Machine-learning estimates, not calculations

With surrogate r²SCAN+rVV10, we obtain for Pd$_3$Sn(100) covered by PdTe(10-11) a work of separation (WoS) of 2.3 J m⁻².
With surrogate r²SCAN+rVV10, we obtain for Cu(110) covered by NbGe$_2$(10-11) a work of separation (WoS) of 2.91 J m⁻².
With surrogate r²SCAN+rVV10, we obtain for ScSi(010) covered by NdS(100) a work of separation (WoS) of 1.15 J m⁻².
Calculations on LaRhO$_3$(100) covered by Li(110) with surrogate r²SCAN+rVV10 (remark: this method failed a lab check: work of separation) yield a work of separation (WoS) of 3.41 J m⁻².
With surrogate r²SCAN+rVV10, we obtain for Li(100) covered by Mo$_5$Ge$_3$(100) a work of separation (WoS) of 2.08 J m⁻².
With surrogate r²SCAN+rVV10, we obtain for Fm-3m Co2FeSi(110) on Fm-3m RbBr(110) (remark: this method failed a lab check: work of separation) a work of separation (WoS) of 0.53 J m⁻².
With surrogate r²SCAN+rVV10, we obtain for P4/mmm MnPt(110) on P6/mmm YSi2(11-20) a work of separation (WoS) of 3.02 J m⁻².
Calculations on Gd$_3$NbO$_7$(010) covered by TiIr$_3$(100) with surrogate r²SCAN+rVV10 (remark: this method failed a lab check: work of separation) yield a work of separation (WoS) of 1.47 J m⁻².
With surrogate r²SCAN+rVV10, we obtain for C2/m Ni3Sn4(20-1) on R-3m PtTe(0001) a work of separation (WoS) of 1.09 J m⁻².
With surrogate r²SCAN+rVV10, we obtain for Ru(0001) covered by Zr(10-10) a work of separation (WoS) of 4.93 J m⁻².
With surrogate r²SCAN+rVV10, we obtain for Rh(111) on TiSi2(001) (C49 structure) (remark: this method has passed no lab check, and failed one on pairs that react) an interfacial cleavage energy of 4.92 J m⁻².
Calculations on TmIn$_3$(110) covered by WB(001) with surrogate r²SCAN+rVV10 yield a work of separation (WoS) of 2.54 J m⁻².
With surrogate r²SCAN+rVV10, we obtain for ZrOS(100) covered by Cu$_2$GeTe$_3$(010) (remark: this method failed a lab check: work of separation) a work of separation (WoS) of 0.78 J m⁻².
With surrogate r²SCAN+rVV10, we obtain for cubic SrZrO$_3$(100) covered by Ag(110) (remark: this method failed a lab check: work of separation) a work of separation (WoS) of 1.12 J m⁻².
Calculations on P-3m1 Ti2O(0001) on P42/n Nb3Si(110) with surrogate r²SCAN+rVV10 yield a work of separation (WoS) of 4.61 J m⁻².
With surrogate r²SCAN+rVV10, we obtain for NdPO$_4$(001) covered by Ag$_2$GeS$_3$(100) a work of separation (WoS) of 0.38 J m⁻².